Estimated by a model fitted to DFT

compound, method, remark, ideal work of separation (W_sep) [J m-2]
R-3m PdCoO2(01-15)/P63/mmc Zr(10-10), estimated r2SCAN+rVV10, -, 4.85
Fm-3m Yb(111) on R-3m Bi4Se3(0001), estimated r2SCAN+rVV10, -, 1.36
Pm-3m Ni3Si(110) on P63/mmc Dy(10-11), estimated r2SCAN+rVV10, -, 4.12
P-6m2 WC(10-10)/Pnma GeS(100), estimated r2SCAN+rVV10, this method failed a lab check: work of separation, 0.82